Estimated by a model fitted to DFT

monoclinic ZrO2, one N atom in an interstitial position in the first coordination shell of Zr substituting for O; surrogate HSE06; binding energy (positive if they attract) (between neutral defects) 3.77 eV
wurtzite GaN [P63mc], nearest-neighbor pair of a N_i interstitial and Hf replacing a Ga atom; ML-estimated HSE06; binding energy when E_F lies at mid-gap 0.18 eV
InGaZnO4 [P2/m], Zn occupying one O site paired with one Y atom in place of a host Zn atom at nearest-neighbour distance, an ordered alloy; ML-predicted HSE06; energy released by the reaction Y_Zn(+1) + Zn_O(+4) → Y_Zn–Zn_O(+5) -1.09 eV
hexagonal BN, Na_B-W_B pair; ML-estimated HSE06; binding energy with the Fermi level at mid-gap 2.8 eV
wurtzite BeO [P63mc], Zr on Be's site next to interstitial H; ML-estimated HSE06; association energy for Zr_Be(-2) + H_i(-1) → Zr_Be–H_i(-3) 0.44 eV
cuprite Cu2O, Ga_Cu substitutional defect and Sc substituting for Cu on neighbouring sites; surrogate HSE06; binding energy (positive if they attract) (Ga_Cu(0) + Sc_Cu(0) → Ga_Cu–Sc_Cu(0)) 0.19 eV
polar orthorhombic HfO2, Ag replacing a Hf atom paired with N substituting for O; estimated HSE06; binding energy (positive if they attract) (Ag_Hf(-3) + N_O(0) → Ag_Hf–N_O(-3)) 0.35 eV
zircon (ZrSiO4), As at a site normally held by O paired with substitutional Ca on the Si site at nearest-neighbour distance; ML-estimated HSE06; binding energy of the pair in charge state -2 0.56 eV
4H-SiC, Ga on C's site next to Sn on Si's site; ML-HSE06; binding energy associated with Ga_C(0) + Sn_Si(0) → Ga_C–Sn_Si(0) 0.03 eV
zinc-blende SiGe, nearest-neighbour pair of one As atom in place of a host Si atom and substitutional S on the Si site, an ordered alloy; estimated HSE06; pair binding energy (As_Si(+1) + S_Si(+1) → As_Si–S_Si(+2)) -0.16 eV
wurtzite AlN, Be on Al's site next to interstitial N; ML-predicted HSE06; stabilization energy of the pair in Be_Al(-1) + N_i(+1) → Be_Al–N_i(0) 1.68 eV
α-quartz SiO2, Ca replacing a Si atom next to Ge in place of one Si atom; ML-estimated HSE06; binding energy (attraction positive) for Ca_Si(-1) + Ge_Si(0) → Ca_Si–Ge_Si(-1) 0.2 eV
silicon, single Cu interstitial immediately neighbouring one C atom in an interstitial position; ML-estimated HSE06; reaction energy gain for C_i(-1) + Cu_i(0) → C_i–Cu_i(-1) 1.61 eV
2H-MoS2 [P63/mmc], nearest-neighbor pair of a Cl interstitial and substitutional Hf on the Mo sublattice; estimated HSE06; binding energy (positive if they attract) (between neutral defects) 1.79 eV
zinc-blende InP, extra C atom between lattice sites as a nearest neighbour of the O-on-P substitution; surrogate HSE06; binding energy (positive if they attract) (Fermi level at the valence band's top) 0.24 eV
theta-Al2O3 [C2/m], complex of Mg substituting for Al and an extra, interstitial F atom; ML-estimated HSE06; defect-pair binding energy for Mg_Al(-1) + F_i(0) → Mg_Al–F_i(-1) 0.52 eV
Hf0.5Zr0.5O2 in hafnia's polar orthorhombic form, with Hf and Zr in alternate (001) planes, Si on the O site paired with a Sr atom occupying a Zr site; ML-estimated HSE06; association energy for Si_O(+4) + Sr_Zr(-2) → Si_O–Sr_Zr(+2) 2.08 eV
zinc-blende GaAs [F-43m], defect pair of antisite As on the Ga sublattice and a vanadium interstitial; estimated DFT-HSE06; pairing energy for (As_Ga–vanadiumᵢ)•• from As_Ga• + vanadiumᵢ• (positive if bound) 0.35 eV
anatase TiO2, Ga_Ti-Na_i pair; ML-estimated HSE06; association energy for Ga_Ti(-1) + Na_i(+1) → Ga_Ti–Na_i(0) 0.26 eV
bixbyite Sc2O3, Zr in place of one Sc atom paired with a Mn_i interstitial; ML-predicted HSE06; reaction energy gain for Zr_Sc(+1) + Mn_i(+2) → Zr_Sc–Mn_i(+3) -0.47 eV
hexagonal La2O3 [P-3m1], nearest-neighbour pair of the Cl_i defect and C substituting for O; ML-estimated HSE06; energy released by the reaction C_O(-2) + Cl_i(-1) → C_O–Cl_i(-3) 0.13 eV
α-SnO, Cl on the O sublattice adjacent to K on the Sn sublattice; ML-HSE06; complex binding energy with E_F at the conduction band's bottom 0.37 eV
bixbyite In2O3, Be_In-Zr_In complex; surrogate HSE06; binding energy (positive if they attract) (Be_In(+1) + Zr_In(+1) → Be_In–Zr_In(+2)) -0.06 eV
alpha-CaF2, Sn substituting for Ca beside Re in place of one Ca atom; ML-HSE06; binding energy for Re_Ca(-2) + Sn_Ca(-2) → Re_Ca–Sn_Ca(-4) 0.33 eV